| compound | symmetry | system | functional | isotropic part of the surface stress tensor (positive for tension) [N/m] |
|---|---|---|---|---|
| K4Y2O5 | C2/c | (11-1) surface | ML-r2SCAN+U | 0.51 |
| ZrNb3Fe3ReB10(12-1) | Pm | - | ML-DFT (r2SCAN) | 3.63 |
| C7H6AgF3Na4O3S | P21 | (20-1) surface | ML-r2SCAN+rVV10 | 0.06 |
| PdPt3 | R-3m | (01-12) surface | ML-DFT (r2SCAN) | 3.26 |
| SnGe2S6(010) | C2/c | - | ML-DFT (r2SCAN) | 0.09 |
| stannic selenide (SnSe2) | Fdd2 | (100) face | ML-r2SCAN+rVV10 | 0.15 |
| Ra2CuWO6(001) | I4/mmm | - | ML-DFT (r2SCAN) | 1.16 |
| Zr4SN4O(103) | I4/mmm | - | ML-DFT (r2SCAN) | 2.17 |